Surrogate-model predictions

ML-predicted HSE06 run on HfO2 (space group Pca21), interstitial palladium diffusion, polar orthorhombic, charge 0 finished: migration barrier = 1.2 eV
surrogate HSE06 run on 4H-SiC, complex of Mg substituting for Si and a Ta atom occupying a C site finished: binding energy with the Fermi level at the valence band's top = 1.88 eV